Estimates from a network trained on simulations for materials that may not exist (not simulated directly)

crystal  theory  remark  average coordination number of the cations
amorphous Hf53Si36Mg11 oxide  ML-r²SCAN+rVV10  a learned potential made the glass  5.27
amorphous Zn70W30 oxide  ML-r²SCAN+rVV10  a learned potential made the glass  4.57
amorphous Hf47Si38Ta15 oxide  ML-r²SCAN+rVV10  a learned potential made the glass  5.20
amorphous Se oxynitride with 89% N  ML-r²SCAN+rVV10  a learned potential made the glass  4.55
amorphous (Ta₂O₅)₀.₈₈(Nb₂O₅)₀.₁₂  ML-r²SCAN+rVV10  a learned potential made the glass  5.62
amorphous Al₀.₇Zr₀.₂₄Si₀.₀₆O₀.₂₄₈N₀.₉₃₄  ML-r²SCAN+rVV10  a learned potential made the glass  4.45
amorphous (Nb₂O₅)₀.₇₇(La₂O₃)₀.₂₃  ML-r²SCAN+rVV10  a learned potential made the glass  6.08
amorphous (Al₂O₃)₀.₄₄₆(B₂O₃)₀.₂₀₇(SiO₂)₀.₃₄₇  ML-r²SCAN+rVV10  a learned potential made the glass  4.03
amorphous Zr97Lu3 oxynitride with 6% N  ML-r²SCAN+rVV10  a learned potential made the glass  6.49
amorphous Ti61Zn30Fe9 oxide  ML-r²SCAN+rVV10  a learned potential made the glass  5.28
amorphous (Lu₂O₃)₀.₄₇₁(TiO₂)₀.₅₂₉  ML-r²SCAN+rVV10  a learned potential made the glass  6.02
amorphous K50Hf38Si12 oxide  ML-r²SCAN+rVV10  a learned potential made the glass  5.76